Q: What does ML-r2SCAN+rVV10 give for BiSbSe3 [P21/c] (at 300 K)?
A: The lattice thermal conductivity without isotope scattering is 0.81 W/m·K.

Task: estimate the ML-r²SCAN result for yttrium orthoniobate [C2/c] (for T = 300 K).
Answer: lattice thermal conductivity without isotope scattering 4.9 W/m·K

Task: estimate the ML-r2SCAN+rVV10 result for Ba3Ca5ZrTe6S4 [P3] (at 300 K).
Answer: lattice thermal conductivity without isotope scattering 1.45 W/m·K

Q: What does ML-r2SCAN+U give for Ni2IrO5 [Cc] (at 300 K)?
A: The lattice thermal conductivity without isotope scattering is 9.0 W/m·K.